Approximate values from a learned model for possibly hypothetical materials (not simulated directly).

β-Ga₂O₃(100) covered by Mo₃Ga by ML-r2SCAN meta-GGA -> γ_int 1.9 J/m^2